ML estimates for known or invented materials:

formula	space group	theory	result
PuGe7N8F8	P2/m, #10	ML-r2SCAN+rVV10	cell volume per atom 12.8 Å³ per atom
Na2Sn2Ge2O7	P-3	ML-DFT-r2SCAN	cell volume per atom 15.0 Å³ per atom
Y2Mg2Si3	Cmcm, #63	ML-DFT-r2SCAN	second-order elastic constant C13 46 GPa
Y9Mn2Al9NiSn6	R3m, #160	ML-DFT-r2SCAN	optical reflectivity R at 650 nm 51.1 %